Machine-learning estimates, not calculations

| Crystal | Symmetry | System | Functional | Remark | Result |
|---|---|---|---|---|---|
| HfZrO4 | Pc | B occupying one Hf site paired with one Hf atom in place of a host O atom at nearest-neighbour distance, an ordered alloy | surrogate HSE06 | shallow levels aren't counted | +5/+3 thermodynamic level (from VBM) 2.49 eV |
| zinc-blende GaSb | - | Y_Ga-V_Ga complex | ML-estimated HSE06 | - | complex binding energy with E_F at the valence band's top 0.42 eV |
| TiO2 | - | Co_i in the 0 charge state, rutile | ML-predicted r2SCAN | - | rate-limiting migration barrier 0.56 eV |
| 4H-SiC | - | extra, interstitial Cu atom beside a Cr interstitial | ML-predicted HSE06 | shallow levels aren't counted | 0/-1 thermodynamic level (from VBM) 2.92 eV |
| rutile GeO2 | - | one C atom in place of a host Ge atom as a nearest neighbour of an extra N atom between lattice sites | ML-estimated HSE06 | - | energy lowering upon pairing, C_Ge(0) + N_i(0) → C_Ge–N_i(0) 1.47 eV |
| silicon | - | nearest-neighbor pair of an iron atom occupying a silicon site and an Al_Si substitution | ML-estimated HSE06 | - | neutral binding energy 1.06 eV |
| low quartz (SiO2) | - | Ga_O-Hf_Si pair | ML-HSE06 | - | binding energy of the +3 complex 1.83 eV |
| tetragonal rutile SnO2 | - | single Ge atom replacing Sn in the first coordination shell of Ge on the Sn sublattice | ML-estimated HSE06 | shallow levels aren't counted | E(+1/0) − E_VBM 0.52 eV |